Estimated by a model fitted to DFT

* wurtzite BeO, complex of As replacing an O atom and substitutional Sb on the Be sublattice: ML-estimated HSE06 (remark: shallow levels aren't counted) depth of the +4/+3 level below the CBM 8.97 eV
* wurtzite AlN (P63mc), Sn atom occupying an Al site next to a vacant Al site: ML-estimated HSE06 (remark: shallow levels aren't counted) E_C − ε(-1/-2) 3.2 eV
* bulk 2H-WSe2, Cu_i defect next to an extra Na atom between lattice sites: surrogate HSE06 (remark: shallow levels aren't counted) transition level below conduction band (+2/+1) 0.48 eV
* monoclinic ZrO2, Li interstitial beside Ta on the Zr site: ML-HSE06 (remark: shallow levels aren't counted) E_C − ε(+2/+1) 0.88 eV